* CaAs₂O₆ (No. 12): ML-r2SCAN+U and HSE06 high-frequency dielectric constant 3.26
* amorphous Ca₀.₅₈Hf₀.₃₅Si₀.₀₇Ox: ML-r2SCAN+rVV10 (remark: a learned potential made the glass) material density 5.29 g/cm^3
* Cu(001) on Li3PO4(110) (lithiophosphate structure): ML-r2SCAN+rVV10 with HSE06 band edges n-type Schottky barrier 4.46 eV
* 4H-SiC with an amorphous Ti₀.₈Lu₀.₂O₁.₉ overlayer: ML-r2SCAN with hybrid band edges (remark: a learned potential made the glass; this method failed a lab check) conduction band discontinuity (Ti₀.₈Lu₀.₂O₁.₉ relative to 4H-SiC) -0.39 eV